Estimated by a model fitted to DFT

2H-MoS2, Fe–Li complex (Fe_{i}–Li_{i}) by estimated HSE06 (remark: shallow levels aren't counted) => (3+/2+) thermodynamic transition level below the conduction band edge 1.36 eV
m-HfO2, Mo–vacancy complex (Mo_{Hf}–Vac_{O}) by surrogate HSE06 => E_b (Mo_{Hf}^{-} + Vac_{O}^{2-} → (Mo_{Hf}-Vac_{O})^{3-}, energy cost of separating the pair) 1.81 eV
3C-SiC (F-43m), Cu–Cu complex (Cu_{C}–Cu_{i}) by ML-predicted HSE06 (remark: shallow levels aren't counted) => (-/2-) thermodynamic transition level above the valence band edge 1.7 eV
β-Ga2O3, Fe–Cl complex (Fe_{Ga}–Cl_{i}) by ML-predicted HSE06 (remark: shallow levels aren't counted) => (0/-) thermodynamic transition level above the valence band edge 3.55 eV